Machine-learning estimates, not calculations

hexagonal Zr(0001)/body-centered cubic Mo(110) stack
functional: ML-estimated r2SCAN+rVV10
separation work: 4.62 J/m2

hexagonal Ru₂B₃(101̄2)/H-phase Ti₂AlN(101̄0) stack
functional: ML-estimated r2SCAN+rVV10
separation work: 3.9 J/m2

rhombohedral LiPb(101̄1)/tetragonal Hf₃Ge₂(100) stack
functional: ML-estimated r2SCAN+rVV10
separation work: 2.21 J/m2

orthorhombic Ag₃PS₄(010)/rhombohedral RbLaS₂(0001) stack
functional: ML-estimated r2SCAN+rVV10
separation work: 0.27 J/m2

cubic Ir(100)/orthorhombic MoO₃(100) stack
functional: ML-estimated r2SCAN+rVV10
remark: this method failed a lab check: work of separation
separation work: 1.29 J/m2

Im-3m W(110) on Pnma GeSe(001)
functional: ML-estimated r2SCAN+rVV10
remark: this method failed a lab check: work of separation
separation work: 2.43 J/m2

CsCl-type TiTc(111)/trigonal CaMg₂As₂(0001) stack
functional: ML-estimated r2SCAN+rVV10
remark: this method failed a lab check: work of separation
separation work: 2.99 J/m2

hexagonal Nb₃Se₄(101̄0)/hexagonal YSi₂(112̄0) stack
functional: ML-estimated r2SCAN+rVV10
separation work: 1.28 J/m2

interface between Y(0001) and Ta₂C(0001) (anti-CdI2 type)
functional: ML-estimated r2SCAN+rVV10
remark: this method has passed no lab check, and failed one on pairs that react
ideal work of separation (W_sep): 3.38 J/m2

cubic CaSe(100)/cubic AgSbF₆(100) stack
functional: ML-estimated r2SCAN+rVV10
separation work: 0.85 J/m2

cubic Ni₃Ge(111)/fcc Cu(100) stack
functional: ML-estimated r2SCAN+rVV10
separation work: 3.44 J/m2

P4/nmm BaHI(001) on Fm-3m LaN(100)
functional: ML-estimated r2SCAN+rVV10
separation work: 0.26 J/m2

F-43m GaAs(110) on Pnma CaH2(011)
functional: ML-estimated r2SCAN+rVV10
separation work: 1.1 J/m2

P-31m Li2ZrF6(10-10) on I4/mmm Sr4As2O(001)
functional: ML-estimated r2SCAN+rVV10
separation work: 0.74 J/m2